ZnSc2O4 spinel, Cl-for-O substitution (Cl_O) / ML-r²SCAN with HSE06 band edges (remark: further charges may be stable) / transition level above valence band (0/-1) 4.83 eV
Hf3N4 (#220), N self-interstitial (N_i) / ML-HSE06 (remark: further charges may be stable) / transition level above valence band (0/-1) 0.74 eV
GaAl2N3 (#9), Hf-for-Ga substitution (Hf_Ga) / ML-r²SCAN with HSE06 band edges (remark: further charges may be stable) / transition level above valence band (0/-1) 4.58 eV
Zn3Li3Ge2S8 (#1), Li vacancy defect (Vac_Li) / ML-HSE06 (remark: further charges may be stable) / transition level above valence band (0/-1) 0.53 eV
Sr2B2O5 (#2), Li-for-Sr substitution (Li_Sr) / ML-HSE06 (remark: further charges may be stable) / transition level above valence band (0/-1) 0.85 eV
SbGa2S4 (P4/nnc), S vacancy / ML-r²SCAN with HSE06 band edges (remark: further charges may be stable) / transition level above valence band (0/-1) 1.94 eV
PbSn7O16 (#3), Pb vacancy defect (Vac_Pb) / ML-r²SCAN with HSE06 band edges (remark: further charges may be stable) / transition level above valence band (0/-1) 1.99 eV
Ga2SeS2 (I41md), S vacancy / ML-DD-RSH-CAM (remark: further charges may be stable) / transition level above valence band (0/-1) 2.86 eV